Rough figures, taken from calculations and perturbed at random.

If approximate r²SCAN+rVV10 with HSE06 band edges is used for a tetragonal BiOBr(001)/half-Heusler VFeSb(110) stack, the resulting valence offset (film less substrate) is -2.91 eV.
In approximate r²SCAN+rVV10 with HSE06 band edges, the valence offset (film less substrate) associated with a cubic Ar(110)/orthorhombic GdAlO3(100) stack (remark: 4f levels left out) is -3.79 eV.
Note on an α-Mg3Sb2(0001)/orthorhombic Bi2TeO6(010) stack: valence offset (film less substrate) with approximate r²SCAN+rVV10 with HSE06 band edges is 2.10 eV.
For a system consisting of an orthorhombic CaSO4(001)/cubic AlP(110) stack, the approximate r²SCAN+rVV10 with HSE06 band edges valence offset (film less substrate) is -3.1 eV.
Density functional theory with approximate r²SCAN+rVV10 with HSE06 band edges puts the valence offset (film less substrate) for a tetragonal AlGaAs2(100) [zincblende (110)]/tetragonal Ba2PbO4(001) stack at 1.6 eV.
Q: What is the approximate r²SCAN+rVV10 with HSE06 band edges valence offset (film less substrate) for an orthorhombic Sr2Si(100)/monoclinic Ta2O5(111) stack? A: about 4.43 eV.
Within approximate r²SCAN+rVV10 with HSE06 band edges, the valence offset (film less substrate) for a zircon-type ZrSiO4(100)/benitoite-type BaTiSi3O9(0001) stack comes to -1.38 eV.
Density functional theory with approximate r²SCAN+rVV10 with HSE06 band edges puts the valence offset (film less substrate) for a tetragonal Sr2TiO4(001)/hexagonal Al5C3N(0001) stack at about -2.16 eV.
According to approximate r²SCAN+rVV10 with HSE06 band edges, the valence offset (film less substrate) for a chalcopyrite CuBS2(110)/tetragonal PtS(101) stack equals about -0.48 eV.
In the case of an orthorhombic AlInN2(010) [wurtzite (10-10)]/monoclinic Ga2O3(100) stack, the valence offset (film less substrate) from approximate r²SCAN+rVV10 with HSE06 band edges is about 1.7 eV.
We report the approximate r²SCAN+rVV10 with HSE06 band edges valence offset (film less substrate) for Fm-3m Na2S(110) on Pnma BaBr2(100) as 1.77 eV.
Here the valence offset (film less substrate) for a rock-salt NaH(100)/cubic Rb2Se(111) stack is given by approximate r²SCAN+rVV10 with HSE06 band edges as -1.1 eV.
The approximate r²SCAN+rVV10 with HSE06 band edges result for the valence offset (film less substrate) of a cubic Li3Sb(111)/tetragonal TeO2(100) stack is 3.57 eV.
Estimated valence offset (film less substrate) for a monoclinic TiS3(001)/tetragonal CaO2(001) stack (approximate r²SCAN+rVV10 with HSE06 band edges): 0.19 eV.
Method: approximate r²SCAN+rVV10 with HSE06 band edges; property: valence offset (film less substrate); structure: a tetragonal Pb2ZrTiO6(100) [perovskite (110)]/orthorhombic Ag2SO4(011) stack; value: about 1.48 eV.
In the approximate r²SCAN+rVV10 with HSE06 band edges description of an orthorhombic MoO3(100)/monoclinic As2Te3(001) stack, the valence offset (film less substrate) is about -3.18 eV.
The approximate r²SCAN+rVV10 with HSE06 band edges prediction for the valence offset (film less substrate) of Pnma CaTiO3(010) on P63mc GaN(11-20) is -1.4 eV.
For the valence offset (film less substrate) of Fm-3m Tl2PtCl6(100) on P21/c Ag2SiS3(001), approximate r²SCAN+rVV10 with HSE06 band edges yields about -1.1 eV.
